Hg2GeSe4 [I-4] / ML-r2SCAN+rVV10 / mean lattice thermal conductivity with one isotope of each element at 300 K by the Boltzmann equation in r2SCAN: 1.07 W/(m K)
SrMnO2 [Pmmn], at 300 K / ML-r2SCAN / isotopically pure lattice thermal conductivity: 3.7 W/(m K)
Zr2Ir2BiSb [P-1] / ML-r2SCAN / mean lattice thermal conductivity with one isotope of each element at 300 K by the Boltzmann equation in r2SCAN: 9.0 W/(m K)
K2NiF4-type K2MgF4, at a temperature of 300 K / ML-r2SCAN+U / isotopically pure lattice thermal conductivity: 3.9 W/(m K)
UB2O6 [C2/c], at a temperature of 300 K / ML-r2SCAN+rVV10 / isotopically pure lattice thermal conductivity: 3.8 W/(m K)
LiTaS3 [Cmcm], at a temperature of 300 K / ML-r2SCAN / isotopically pure lattice thermal conductivity: 5.4 W/(m K)
Ca3Nb4ZnO12F4 [P21/m], at a temperature of 300 K / ML-r2SCAN / isotopically pure lattice thermal conductivity: 2.18 W/(m K)
YSi2NbTe6 [Cmcm], temperature: 300 / ML-r2SCAN / mean lattice thermal conductivity with one isotope of each element at 300 K by the Boltzmann equation in r2SCAN: 4.3 W/(m K)
NiPbWIO9 [C2/m], at 300 K / ML-r2SCAN+U / isotopically pure lattice thermal conductivity: 2.47 W/(m K)
Li2CaSnS4 [I-42m] / ML-r2SCAN / mean lattice thermal conductivity with one isotope of each element at 300 K by the Boltzmann equation in r2SCAN: 2.49 W/(m K)
LaVO4 [Pbcn], at 300 K / ML-r2SCAN / isotopically pure lattice thermal conductivity: 2.65 W/(m K)
OsPTe [P1], at a temperature of 300 K / ML-r2SCAN / isotopically pure lattice thermal conductivity: 28.1 W/(m K)